Neural-network predictions for possibly hypothetical materials.

| Crystal | Space group | System | Method | Result |
|---|---|---|---|---|
| tetragonal CaRuMgAg | No. 99 | - | ML-r²SCAN | wavelength (dip in reflectance) 469 nm |
| tetragonal Ca3V8Fe2HO19 | No. 139 | - | ML-r2SCAN+U | density 4.36 g/cm³ |
| C13H9TaOP | P21 | - | ML-r2SCAN with spin–orbit coupling | valence spin splitting 3.06 meV |
| monoclinic Gd4MnSi4PbS16 | No. 9 | - | ML-r²SCAN | formation energy with spin-orbit coupling -1.38 eV/atom |
| ThMgHg6Bi10Sb4 | P21/m | - | ML-r2SCAN+rVV10 | Young's modulus 36.7 GPa |
| monoclinic MnZn4FeAg2S8 | No. 12 | - | ML-r²SCAN | lowest plasmon 12.0 eV |
| tetragonal YZr2N3 | No. 139 | - | ML-r²SCAN | width of hyperbolic range 0.001 eV |
| Mg2S3 | P21/c | - | ML-r2SCAN+rVV10 | Debye temperature of the mean phonon frequency 456 K |
| orthorhombic Ga2HfO5 | No. 63 | T = 300 K | ML-r²SCAN | median free path (heat carriers) 15.0 nm |
| tetragonal NaBe4As3 | No. 123 | - | ML-r²SCAN | r2SCAN gap without the coupling 0.95 eV |
| orthorhombic Ni6RuPt5 | No. 71 | - | ML-r²SCAN | interband ε2 (3 eV) 13.0 |
| Sr6Co2RuO12 | C2/m | - | ML-r²SCAN | mean field temperature 311 K |
| triclinic NiBAuC | No. 1 | - | ML-r²SCAN | largest spin moment within a sphere 0.45 μB |
| monoclinic C6H10EuCl3O11As2 | No. 15 | - | ML-r2SCAN+rVV10 | bulk over shear modulus 2.06 |
| Se7H10Ga3FNO12P3 | P-1 | - | ML-r2SCAN+rVV10 shifted to the HSE06 gap | onset of direct absorption at 10 per μm 4.64 eV |
| monoclinic Mg2Rh2Zn3 | No. 12 | - | ML-r²SCAN | interband ε2 (1 eV) 30.2 |
| Ho2Te5 | Cmcm | - | ML-r2SCAN+rVV10 | interband ε2 (2 eV) 2.52 |
| triclinic Cu8ZnAl2 | No. 2 | - | ML-r²SCAN | daylight through a 10 nm film 53.6 % |
| orthorhombic Hf2NiMo | No. 65 | - | ML-r²SCAN | size of the spin polarisation at Fermi level 1.3 % |
| orthorhombic Ir5Ti6Ga | No. 65 | - | ML-r²SCAN | reflectance (450 nm) 50.4 % |
| Ba6TiCrTe3O16 | Immm | - | ML-r2SCAN+U | elastic constant (C11) 207 GPa |
| Ni8Co | I4/mmm | - | ML-r2SCAN+rVV10 | largest atomic moment 1.99 μB |
| orthorhombic Mg5Pd6Cu | No. 71 | - | ML-r²SCAN | highest plasma frequency 6.76 eV |
| trigonal BaSr2Bi2 | No. 164 | - | ML-r2SCAN+rVV10 and r2SCAN | highest polar longitudinal frequency 137 cm-1 |